We used a machine-learned model to estimate what the named method would give for every value below; these are not calculations or measurements. Some random noise has been added.

At the ML-predicted HSE06 level, the defect binding energy (pair and separate parts all uncharged, positive means bound) for O on the Ge sublattice immediately neighbouring Cr occupying one Si site in SiGe is 1.9 eV.
Our ML-predicted HSE06 estimate of the neutral complex binding energy for a pair of adjacent defects in SiGe, ordered as zinc blende (the real alloy is random) comprising Li at a site normally held by Ge and substitutional Cu on the Si site is about 1.1 eV.
Applied to the nearest-neighbour pair of the Y monovacancy and the Ni-on-Y substitution in bixbyite Y2O3, ML-predicted HSE06 gives the neutral-pair binding energy (positive when the pair is more stable than its separate neutral parts) as about 0.59 eV.
Note on one Pd atom in place of a host Ge atom and C on the Ge sublattice on neighbouring sites in quartz-type GeO2: binding energy (drop in energy from two distant neutral defects to one neutral pair) with ML-predicted HSE06 is 1.61 eV.
The value we adopt for the ML-predicted HSE06 association energy (energy released on pairing, with all species neutral) of Ta substituting for Ge and Sn substituting for Si on neighbouring sites in SiGe, ordered as zinc blende (the real alloy is random) is about 0.84 eV.
